{"compound": "AgCaF4", "space_group": "I4/mcm", "method": "ML-r²SCAN and HSE06", "static dielectric constant": 6.9}
{"compound": "Cmc21 Ge2ON2(110) on I-42m Cu2WS4(001)", "method": "ML-r²SCAN+rVV10", "remark": "this method failed a lab check", "ideal work of separation [J/m^2]": 0.36}
{"compound": "In0.75Ga0.25As0.8125Sb0.1875/MgS0.0625Se0.9375 heterojunction (substrate: AlAs(001))", "method": "ML-HSE06 with spin–orbit coupling", "remark": "this method failed a lab check", "Ev(In0.75Ga0.25As0.8125Sb0.1875) - Ev(MgS0.0625Se0.9375) [eV]": 2.22}
{"compound": "HgCs2S2", "space_group": "Cmmm", "method": "ML-HSE06, on the structure from r²SCAN+rVV10", "electronic contribution to the relative permittivity at the HSE06 level": 3.42}